{"formula": "Li2GeVO5", "sg": "P4/nmm", "xc": "ML-r2SCANh", "estimated band gap Eg [eV]": 3.0}
{"formula": "orthorhombic Ti3B4(001)/cubic SrTiO3(100)", "xc": "ML-r2SCAN+rVV10 with HSE06 band edges", "remark": "this method failed a lab check", "n-SBH [eV]": 0.2}
{"formula": "ZrCo15Po2Ir", "sg": "Cmmm", "xc": "ML-DFT-r2SCAN", "bulk modulus [GPa]": 91}
{"formula": "Fm-3m Al(100) on P6/mmm YB2(11-20)", "xc": "ML-r2SCAN+rVV10", "remark": "this method failed a lab check", "work of separation [J/m²]": 2.4}
{"formula": "SrCaP3O2N5", "sg": "P21/c", "case": "N on O's site", "xc": "ML-DFT-HSE06", "remark": "further charges may be stable", "(0/1-) defect level above the top of the valence band [eV]": 1.0}
{"formula": "Sr11Zn4In7", "sg": "P4/mmm", "xc": "ML-DFT-r2SCAN", "free-carrier plasma frequency [eV]": 3.7}
{"formula": "orthorhombic MoGe2(001)/tetragonal Ag2ZnSnS4(110) junction", "xc": "ML-r2SCAN+rVV10", "remark": "this method failed a lab check", "work of separation [J/m²]": 1.8}
{"formula": "body-centered cubic Ta", "case": "dilute La solute", "xc": "ML-DFT-r2SCAN", "dissolution energy from the elemental solute [eV]": 2.9}
{"formula": "KCr3O8", "sg": "C2/m", "case": "(31-3) surface plane", "xc": "ML-DFT-r2SCAN", "DFT-r2SCAN adsorption energy of atomic hydrogen [eV]": -1.0}
{"formula": "Mn7Pt3", "sg": "C2/m", "case": "(100) surface plane", "xc": "ML-DFT-r2SCAN", "electron work function [eV]": 4.0}
{"formula": "La2HfO5", "sg": "Cmcm", "xc": "ML-DD-r2SCANH with spin-orbit coupling", "estimated band gap Eg [eV]": 6.4}
{"formula": "film of cubic MgAl2O4(110) on trigonal SnSe2(0001)", "xc": "ML-r2SCAN+rVV10 with HSE06 band edges", "VBO (MgAl2O4 − SnSe2) [eV]": -1.5}